formula, theory, vibrational free energy (100 K) [meV/atom]
wurtzite-kesterite ZnCu2SiS4, ML-r²SCAN, 41